Estimated by a model fitted to DFT

## Fm-3m ScSb(100) on top of Fm-3m ScAs(100)
ML-r²SCAN+rVV10 results
work of separation: 0.62 J/m²

## I4/mmm In(001) on top of P6<sub>3</sub>/mmc Mg(10-11)
ML-r²SCAN+rVV10 results
work of separation: 1.28 J/m²

## P4<sub>2</sub>/mnm Ti<sub>2</sub>N(111) on top of P4/mmm CoPt(001)
ML-r²SCAN+rVV10 results
work of separation: 4.82 J/m²

## TiN(001) coating on SnO2-terminated BaSnO<sub>3</sub>(001)
ML-r²SCAN+rVV10 results
remark: this method failed a lab check: a work of adhesion's change between two substrates
work of separation: 2.12 J/m²

## Cmmm Ta<sub>5</sub>B<sub>6</sub>(010) on top of Pnma Cd<sub>2</sub>GeAs<sub>4</sub>(001)
ML-r²SCAN+rVV10 results
remark: this method failed a lab check: work of separation
work of separation: 2.02 J/m²

## P4/mmm FePt(001) on top of Fm-3m LiF(100)
ML-r²SCAN+rVV10 results
remark: this method failed a lab check: work of separation
work of separation: 1.03 J/m²

## P63/mmc Pt2B(10-10) on Pnma CaH2(001)
ML-r²SCAN+rVV10 results
remark: this method failed a lab check: work of separation
work of separation: 2.01 J/m²

## Fd-3m LaRu2(111) on I4/mmm ZrAl3(001)
ML-r²SCAN+rVV10 results
work of separation: 2.71 J/m²

## Ibam SiS<sub>2</sub>(100) on top of P-3m1 MgI<sub>2</sub>(0001)
ML-r²SCAN+rVV10 results
work of separation: 0.15 J/m²

## Fm-3m TaC(100) on top of P4/nmm CaHBr(001)
ML-r²SCAN+rVV10 results
remark: this method failed a lab check: work of separation
work of separation: 0.39 J/m²

## P4/mmm NbIr(110) on top of Cmcm Pd<sub>3</sub>S(001)
ML-r²SCAN+rVV10 results
work of separation: 3.83 J/m²

## Fe(110) coating on tetragonal zirconia-structured ZrO<sub>2</sub>(001)
ML-r²SCAN+rVV10 results
remark: this method failed a lab check: a work of adhesion's change between two substrates
work of separation: 1.82 J/m²